Estimates, from a fitted model

For each compound: ML-estimated formation enthalpy [eV/atom]; ML-estimated highest phonon frequency [THz]
HTi (space group Cccm) is -0.39 42.7
CeSb₃ is -0.75 4.70
Co₃N is 0.03 18.4
NbO₄Tl (space group I4₁/a) is -2.01 23.8
Co₂HfO₄ is -2.35 21.5
Mo₀.₉₇Nb₀.₀₃N₀.₉₈ is -0.50 17.2
O₁₁Tl₄V₂ is -1.48 27.2
As₃F₂₁MgSi is -2.58 27.1
FeOPr₃ (space group Pm-3m) is -1.17 8.30
Tl9SbS6 is -0.35 8.76
NNi₂ (space group Pbcn) is 0.05 19.2
Mn₃PtS₁₁Ti₃ is -1.18 11.0
Ga₂In is -0.02 5.09
CaNbF7 is -3.58 21.2
Cu₁₁Mn₃ (space group C2/m) is 0.01 7.45
Al₄N is -0.37 16.9
GeLiSi₄ is -0.10 14.5
H₂RbSe₂SmZn is -1.09 32.8
NTi₆ is -0.61 18.1
BaCd₂ is -0.32 3.71
Co4GeB2O10 is -1.85 36.2
BiClO₅Rb₂Se is -1.49 25.8
Ce₂N₂S is -2.01 17.0
O₃RhY is -2.50 19.2